Machine-learning estimates, not calculations

| Crystal | Theory | Ideal work of separation (W_sep) [J/m^2] |
|---|---|---|
| B27-TiB(001) on a rock-salt HgPo(100) substrate | surrogate r2SCAN+rVV10 | 2.76 |
| cubic V3Sn(100) on a hexagonal Be(0001) substrate | surrogate r2SCAN+rVV10 | 2.88 |